Estimates, from a fitted model

For each compound: ML-estimated highest Raman-active frequency [wavenumbers]; ML-estimated formation enthalpy [eV/atom]; ML-estimated thermal conductivity λ [W/m·K]; ML-estimated characteristic Debye temperature [K]
Rb3Ca3Si2Br8Cl9: 471 -1.97 0.499 158
GaDyS₃: 391 -1.64 1.52 282
MnLiNd₄O₈: 646 -3.30 1.82 388
K₄HN: 707 -0.14 1.64 221
Sm₂CdTe₄: 167 -1.29 1.05 165
K₃AsO₃: 683 -1.82 1.34 270
SiP₂Cl₈O₃: 1139 -1.51 1.04 194
GdEuO₃: 572 -3.62 3.81 374
Cs₂As₃: 276 -0.52 0.75 135
MgCl₂F₁₀: 843 -1.45 1.32 223
WBaF₆: 636 -3.25 1.67 256
RbAg(CN)2: 2209 0.04 1.21 147
Ge₂Sb₂Se₅: 228 -0.30 0.64 212
Fe₂MnSe₃O₁₀: 886 -1.31 2.47 331
NaBrF6: 598 -1.42 1.12 234
Ru₀.₂₂₂₅Al₀.₆₆₇₅Os₀.₀₈Ir₀.₀₃As₂: 372 -0.37 3.23 384
FeVCa₄P₂O₁₃: 1111 -2.93 2.63 502
Bi₁₀K₃Cs₃S₁₈: 290 -0.67 0.56 180
Sm₂SiNiO₆: 830 -3.17 3.01 504
Si0.83Ge0.17: 510 -0.06 42.3 545
AuTeNO₅ [Pbcn, No. 60]: 1226 -0.51 1.73 216
Ag3As: 164 0.03 20.9 195
Al₃MoF₃O₆: 953 -3.12 5.4 641
Cs₂Si₂Se₅: 525 -1.04 0.74 128
SnS₃: 441 -0.49 2.78 239
YNaRb₂Cl₆: 287 -2.45 0.95 208
SnAlBaH: 1150 -0.56 3.83 286
Cd₀.₀₁Hg₀.₉₉Te: 129 -0.17 1.60 139
BaCe2ZnN4 [Pbca]: 688 -1.23 3.49 354
Ta₃V₂Ce₂K₉O₃₀: 947 -2.19 1.44 274
Hf0.2Zr0.8SiO4: 1018 -3.53 9.7 683
Y₃CaH₁₁: 1512 -0.63 3.76 558